Values estimated by a neural network for materials that may not exist

- HgNa₂Te₂ [Ibam], neutral Te-site vacancy: ML-r²SCAN+rVV10 change in total cell magnetization due to one vacancy -0.001 μB
- ordered Ga₀.₇₅Al₀.₂₅N [Cm], 300 K: ML-r²SCAN κph 139 W/(m·K)
- NbMnLaGe₂ [I4̄m2]: ML-r²SCAN imaginary part of the dielectric function at 633 nm 20.4
- Sc2Pd [P63/mmc]: ML-r²SCAN universal anisotropy 0.46
- GaIr₂Mg₅ [I4/mcm]: ML-r²SCAN electronic DOS g(EF) 0.379 per eV per atom
- Ga₂PdRhSr [P4/nmm]: ML-r²SCAN interband ε2 at 2 eV 14.3
- Zn₂Te₃F₂Br₂ [P2₁/m]: ML-r²SCAN+D4 magnetization M 0.000 μB/atom
- Co₂VB₄ [Immm]: ML-r²SCAN minimum unscreened plasma energy over polarizations 3.28 eV